Surrogate-model predictions for known or invented materials (not first-principles results):

Pm3̄m CsBr(110) grown on Pa3̄ ZnSe₂(110) was studied in ML-r2SCAN+rVV10 with HSE06 band edges, where its hole barrier from CsBr into ZnSe₂ equals -1.65 eV. Cmcm Ta3N5(001) on I4/mcm Ba3SiO5(110) was studied in ML-r2SCAN+rVV10 with HSE06 band edges, where its hole barrier from Ta₃N₅ into Ba₃SiO₅ equals 1.02 eV.